Surrogate-model predictions

We ran estimated r2SCAN on interstitial Lu with charge +3 in ZrO2 (space group P21/c) (monoclinic) and found that its long-range migration barrier is 2.2 eV.

We ran estimated r2SCAN on Ru in interstitial configuration in charge state +3 in Al2O3 (θ-phase) and found that its diffusion barrier is 1.28 eV.

We ran surrogate r2SCAN on Mo on interstitial sites in the +1 charge state in GaSb (zinc-blende) and found that its diffusion barrier is 0.98 eV.

We ran ML-predicted r2SCAN on Zr_Be + V_Be complex [0] in BeO (space group P63mc) (wurtzite) and found that its migration barrier is 2.43 eV.

When interstitial Ag atoms, q = 0 in C (diamond-cubic) is calculated with ML-estimated r2SCAN, the energy barrier for diffusion (excluding formation) is 1.87 eV.

We ran estimated r2SCAN on Ru in interstitial configuration with charge +3 in TiO2 (space group P42/mnm) (rutile) and found that its diffusion barrier is 2.11 eV.

When Cr_N–V_N pair in TiN (space group Fm-3m) (rock-salt) is calculated with surrogate r2SCAN, the migration barrier is 4.34 eV.

When migration of interstitial Pt in YF3 (space group Pnma) (orthorhombic, charge +1) is calculated with surrogate r2SCAN, the migration energy is 1.41 eV.

When W migration by the interstitial mechanism in GeO2 (space group P42/mnm) (rutile, charge +4) is calculated with ML-estimated r2SCAN, the diffusion barrier is 2.11 eV.

We ran surrogate r2SCAN on Co migration by the interstitial mechanism in SiC (space group P63mc) (4H, charge +1) and found that its migration barrier is 2.21 eV.

We ran estimated HSE06 on diffusing Se interstitials with charge -2 in La2O3 (space group P-3m1) (hexagonal) and found that its kinetic barrier to long-range diffusion is 1.09 eV.

When Be_int(0) in bulk 2H-WSe2 is calculated with ML-predicted HSE06, the hopping barrier for long-range diffusion is 1.17 eV.

When Nb substituting Ga and migrating via a Ga vacancy, q = -1 in GaAs (zinc-blende) is calculated with ML-r2SCAN, the diffusion barrier is 2.01 eV.

When migration of interstitial Ga in Cu2O (space group Pn-3m) (cuprite, charge +1) is calculated with surrogate r2SCAN, the kinetic barrier to long-range diffusion is 0.46 eV.

We ran ML-estimated r2SCAN on vacancy-assisted Re on W sites (with V_W) in bcc W and found that its migration barrier is 2.05 eV.

When Sb_Al bound to a nearest-neighbour Al vacancy, q = -1 in zinc-blende AlAs is calculated with ML-estimated r2SCAN, the migration barrier is 2.07 eV.

We ran ML-predicted HSE06 on the -2 state of C(i) in MgO (rock-salt) and found that its migration barrier is 2.28 eV.

We ran ML-estimated r2SCAN on Re_Zr bound to a nearest-neighbour Zr vacancy in ZrN (rock-salt) and found that its activation energy for migration is 4.02 eV.

When the N_O–V_O complex carrying total charge +1 in HfO2 (space group P21/c) (monoclinic) is calculated with ML-r2SCAN, the migration barrier is 2.31 eV.

We ran ML-HSE06 on Pd interstitial, q = +1 in HfSiO4 (zircon-type) and found that its migration barrier is 0.38 eV.

We ran estimated r2SCAN on Te_i with charge +6 in Ga2O3 (space group C2/m) (β-phase) and found that its rate-limiting migration barrier is 2.38 eV.

We ran ML-estimated r2SCAN on the +3 state of In_int in ZnO (wurtzite) and found that its rate-limiting migration barrier is 1.09 eV.

We ran ML-r2SCAN on C on Te moving with a neighbouring V_Te with charge 0 in ZnTe (zinc-blende) and found that its long-range migration barrier is 1.86 eV.

We ran estimated r2SCAN on mobile interstitial Mo, q = 0 in CdTe (space group F-43m) (zinc-blende) and found that its hopping barrier for long-range diffusion is 0.84 eV.

We ran surrogate r2SCAN on Fe on interstitial sites in the +2 charge state in germanium and found that its hopping barrier for long-range diffusion is 0.49 eV.

When Lu_Al bound to a nearest-neighbour Al vacancy, q = -3 in wurtzite AlN is calculated with estimated r2SCAN, the long-range migration barrier is 2.75 eV.

We ran estimated r2SCAN on Zr migration by the interstitial mechanism in Si (space group Fd-3m) (diamond-cubic, charge +1) and found that its migration barrier is 2.3 eV.

When the +2 state of Ru_int in Si2N2O (space group Cmc21) (orthorhombic) is calculated with ML-estimated HSE06, the long-range migration barrier is 0.87 eV.

We ran ML-r2SCAN on Au on interstitial sites in the -1 charge state in BAs (zinc-blende) and found that its kinetic barrier to long-range diffusion is 1.27 eV.

We ran ML-predicted HSE06 on vacancy-mediated rhenium diffusion in YOF (space group R-3m) (rhombohedral, on Y's site, paired with a vacancy of Y, charge -3) and found that its long-range migration barrier is 3.04 eV.

When Ga interstitial with charge +3 in CaF2 (fluorite-type) is calculated with ML-predicted r2SCAN, the activation energy for migration is 1.93 eV.

When Ca migration by the interstitial mechanism in InGaZnO4 (space group P2/m) (ordered crystalline, charge +2) is calculated with estimated HSE06, the hopping barrier for long-range diffusion is 1.13 eV.